Estimates from a network trained on simulations for known or invented materials (not calculations):

Within ML-r2SCAN+rVV10, amorphous Si52Al43B5 oxynitride with 34% N (remark: a learned potential made the glass) is found to have an energy of formation from the elements of -2.3 eV per atom. a-Ge–Si–As–Se (6 at.% Ge, 8 at.% Si, 43 at.% As and 43 at.% Se) was studied in ML-r2SCAN+rVV10 (remark: a learned potential made the glass), where its energy of formation from the elements equals -0.1 eV per atom. a-Ge–Sb–Te (15 at.% Ge, 32 at.% Sb and 53 at.% Te) was studied in ML-r2SCAN+rVV10 (remark: a learned potential made the glass), where its energy of formation from the elements equals 0.0 eV per atom. amorphous Ta–Nb alloy (71 at.% Ta and 29 at.% Nb) was studied in ML-r2SCAN (remark: a learned potential made the glass), where its energy of formation from the elements equals 0.2 eV per atom. Within ML-r2SCAN, amorphous Fe–Ge–B alloy (67 at.% Fe, 4 at.% Ge and 29 at.% B) (remark: a learned potential made the glass) is found to have an energy of formation from the elements of 0.0 eV per atom. Within ML-r2SCAN, amorphous Ni–Co–Hf alloy (68 at.% Ni, 24 at.% Co and 8 at.% Hf) (remark: a learned potential made the glass) is found to have an energy of formation from the elements of 0.0 eV per atom. Within ML-r2SCAN+rVV10, amorphous C61B19H10N10 at 2.899 g/cm³ (remark: a learned potential made the glass) is found to have an energy of formation from the elements of 0.3 eV per atom. Within ML-r2SCAN+rVV10, a-Ge–As–Se–S (16 at.% Ge, 19 at.% As, 26 at.% Se and 39 at.% S) (remark: a learned potential made the glass) is found to have an energy of formation from the elements of -0.1 eV per atom. Within ML-r2SCAN+rVV10, a-GaTiHfOx (Ga:Ti:Hf = 85:9:6) (remark: a learned potential made the glass) is found to have an energy of formation from the elements of -2.3 eV per atom. amorphous Fe–Co–B alloy (49 at.% Fe, 16 at.% Co and 35 at.% B) was studied in ML-r2SCAN (remark: a learned potential made the glass), where its energy of formation from the elements equals 0.0 eV per atom. amorphous Mg–Co–Zr–Al alloy (54 at.% Mg, 23 at.% Co, 13 at.% Zr and 10 at.% Al) was studied in ML-r2SCAN (remark: a learned potential made the glass), where its energy of formation from the elements equals 0.0 eV per atom. Within ML-r2SCAN+rVV10, a-Ca0.45Sn0.33Ga0.22Ox (remark: a learned potential made the glass) is found to have an energy of formation from the elements of -2.4 eV per atom. a-Si0.41La0.28Nb0.22Bi0.09Ox was studied in ML-r2SCAN+rVV10 (remark: a learned potential made the glass), where its energy of formation from the elements equals -3.1 eV per atom. Within ML-r2SCAN+rVV10, amorphous Cu79La17Si4 oxynitride with 43% N (remark: a learned potential made the glass) is found to have an energy of formation from the elements of -1.1 eV per atom. a-Si-Al-O-N (cation ratio Si:Al = 73:27, N/(N+O) = 0.55) was studied in ML-r2SCAN+rVV10 (remark: a learned potential made the glass), where its energy of formation from the elements equals -1.9 eV per atom. a-Ga–Sb–Te–Se (9 at.% Ga, 30 at.% Sb, 17 at.% Te and 44 at.% Se) was studied in ML-r2SCAN+rVV10 (remark: a learned potential made the glass), where its energy of formation from the elements equals -0.2 eV per atom. Within ML-r2SCAN+rVV10, a-Ti0.74Al0.22Ge0.04Ox (remark: a learned potential made the glass) is found to have an energy of formation from the elements of -3.2 eV per atom. Within ML-r2SCAN, amorphous Co–Ta–P alloy (72 at.% Co, 10 at.% Ta and 18 at.% P) (remark: a learned potential made the glass) is found to have an energy of formation from the elements of -0.1 eV per atom. Within ML-r2SCAN+rVV10, a-Al–H (72 at.% Al and 28 at.% H, ρ = 1.715 g/cm³) (remark: a learned potential made the glass) is found to have an energy of formation from the elements of 0.0 eV per atom. Within ML-r2SCAN+rVV10, a-Si0.55Mg0.26P0.15Sr0.04Ox (remark: a learned potential made the glass) is found to have an energy of formation from the elements of -2.9 eV per atom. Within ML-r2SCAN+rVV10, amorphous Na6Se94 (remark: a learned potential made the glass) is found to have an energy of formation from the elements of 0.0 eV per atom. Within ML-r2SCAN+rVV10, amorphous tellurium silicon oxide (Si/(Te+Si) = 0.15) (remark: a learned potential made the glass) is found to have an energy of formation from the elements of -1.3 eV per atom. Within ML-r2SCAN+rVV10, a-Ge–Si–Sb–S (29 at.% Ge, 6 at.% Si, 9 at.% Sb and 56 at.% S) (remark: a learned potential made the glass) is found to have an energy of formation from the elements of -0.3 eV per atom. Within ML-r2SCAN+rVV10, a-Al–N–H (88 at.% Al, 5 at.% N and 7 at.% H, ρ = 2.283 g/cm³) (remark: a learned potential made the glass) is found to have an energy of formation from the elements of 0.0 eV per atom. Within ML-r2SCAN+rVV10, amorphous Mo50Ga24Mg19In7 oxide (remark: a learned potential made the glass) is found to have an energy of formation from the elements of -2.3 eV per atom. a-Mg0.47Zr0.45Hf0.08Ox was studied in ML-r2SCAN+rVV10 (remark: a learned potential made the glass), where its energy of formation from the elements equals -3.4 eV per atom. Within ML-r2SCAN+rVV10, a-As–Te–Se (9 at.% As, 66 at.% Te and 25 at.% Se) (remark: a learned potential made the glass) is found to have an energy of formation from the elements of 0.1 eV per atom. a-Fe–Zr–B–Te (41 at.% Fe, 21 at.% Zr, 35 at.% B and 3 at.% Te) was studied in ML-r2SCAN (remark: a learned potential made the glass), where its energy of formation from the elements equals -0.2 eV per atom. Within ML-r2SCAN+rVV10, a-Ba-Al-Si-O-N (cation ratio Ba:Al:Si = 45:46:9, N/(N+O) = 0.34) (remark: a learned potential made the glass) is found to have an energy of formation from the elements of -2.4 eV per atom. amorphous Ti62Pt21Te17 oxide was studied in ML-r2SCAN+rVV10 (remark: a learned potential made the glass), where its energy of formation from the elements equals -2.5 eV per atom. Within ML-r2SCAN+rVV10, a-Ga–Ge–Te–Se (18 at.% Ga, 15 at.% Ge, 39 at.% Te and 28 at.% Se) (remark: a learned potential made the glass) is found to have an energy of formation from the elements of -0.2 eV per atom. Within ML-r2SCAN, amorphous Bi85Si15 (remark: a learned potential made the glass) is found to have an energy of formation from the elements of 0.1 eV per atom.